ML estimates for possibly hypothetical materials (not calculations):

1. CeVO4Cl (C2/m): ML-HSE06 estimated least direct gap with spin-orbit coupling 2.26 eV
2. CaMn2ZnCl8 (Fm-3m): ML-r²SCAN estimated least direct gap with spin-orbit coupling 3.86 eV
3. InMgThN₃ (P2₁/m): ML-HSE06 estimated least direct gap with spin-orbit coupling 2.26 eV
4. Li2PbZnO4 (I-42m): ML-r²SCAN estimated least direct gap with spin-orbit coupling 1.15 eV